* GaGe2LiN4 (I-42m, no. 121), neutral N monovacancy (VN), nitrogen chemical potential at its upper limit: ML-DFT-r2SCAN formation energy E_f 3.23 eV
* CuSr2BiSe (P4/nmm), neutral Se vacancy, Se-rich: ML-DFT-r2SCAN formation energy E_f 4.97 eV
* Co3Mg2O20V7 (Cmce, no. 64), neutral O monovacancy (v_O), oxygen chemical potential at its upper limit: ML-r²SCAN+U formation energy E_f 4.40 eV
* BaO3Si (P2_12_12_1, no. 19), neutral O monovacancy (VO), oxygen chemical potential at its upper limit: ML-DFT-r2SCAN formation energy E_f 5.68 eV
* ordered In0.125Al0.875As (F-43m, no. 216), neutral As monovacancy (VAs), arsenic chemical potential at its upper limit: ML-DFT-r2SCAN formation energy E_f 4.04 eV
* O7Os2Tl2 (P1, no. 1), neutral Os monovacancy (VOs), osmium chemical potential at its upper limit: ML-DFT-r2SCAN formation energy E_f 4.00 eV
* AsNbO5 (P4_12_12, no. 92), neutral O monovacancy (VO), oxygen chemical potential at its upper limit: ML-DFT-r2SCAN formation energy E_f 2.11 eV
* Al3O2Sc9 (P-3m1, no. 164), neutral Al monovacancy (VAl), aluminum chemical potential at its upper limit: ML-DFT-r2SCAN formation energy E_f 3.43 eV
* Hf3Co8Au (P3m1), neutral Hf vacancy, Hf-rich: ML-DFT-r2SCAN formation energy E_f 2.66 eV
* Mo6NbTi (Amm2, no. 38), neutral Mo monovacancy (VMo), molybdenum chemical potential at its upper limit: ML-DFT-r2SCAN formation energy E_f 3.33 eV
* GeMgN2 (I-42d, no. 122), neutral N monovacancy (VN), nitrogen chemical potential at its upper limit: ML-DFT-r2SCAN formation energy E_f 3.56 eV
* Pd3Ti (P6_3/mmc, no. 194), neutral Pd monovacancy (VPd), palladium chemical potential at its upper limit: ML-DFT-r2SCAN formation energy E_f 1.92 eV
* YRh2B2O (I4/mmm), neutral Y vacancy, Y-rich: ML-DFT-r2SCAN formation energy E_f 4.48 eV
* BaGe5Mn4O15 (P-1, no. 2), neutral O monovacancy (VO), oxygen chemical potential at its upper limit: ML-r²SCAN+U formation energy E_f 3.29 eV
* RaAs6O16 (Amm2), neutral O vacancy, O-rich: ML-DFT-r2SCAN formation energy E_f 2.15 eV
* Fe2O6Sr3 (I4/mmm, no. 139), neutral O monovacancy (VO), oxygen chemical potential at its upper limit: ML-DFT-r2SCAN formation energy E_f 4.24 eV
* F42Mg7PoSi6 (R-3, no. 148), neutral F monovacancy (VF), fluorine chemical potential at its upper limit: ML-DFT-r2SCAN formation energy E_f 5.69 eV
* Co3IrW2Zn3Zr3 (C2/m, no. 12), neutral Ir monovacancy (VIr), iridium chemical potential at its upper limit: ML-DFT-r2SCAN formation energy E_f 3.27 eV
* Ba2Mg3AgAu4 (P-4m2), neutral Au vacancy, Au-rich: ML-DFT-r2SCAN formation energy E_f 1.19 eV
* HfIr2NbO12Sr4 (R-3, no. 148), neutral O monovacancy (VO), oxygen chemical potential at its upper limit: ML-DFT-r2SCAN formation energy E_f 4.28 eV
* Au2GeMoO6 (C222_1, no. 20), neutral Au monovacancy (VAu), gold chemical potential at its upper limit: ML-DFT-r2SCAN formation energy E_f 0.38 eV
* Pb2GaSbS5 (Cmc21), neutral Sb vacancy, Sb-rich: ML-r²SCAN+rVV10 formation energy E_f 2.35 eV
* C2InTi4Zn (P-6m2, no. 187), neutral Zn monovacancy (VZn), zinc chemical potential at its upper limit: ML-DFT-r2SCAN formation energy E_f 1.96 eV
* Lu2O5Ti (Cmcm, no. 63), neutral O monovacancy (VO), oxygen chemical potential at its upper limit: ML-DFT-HSE06 formation energy E_f 6.02 eV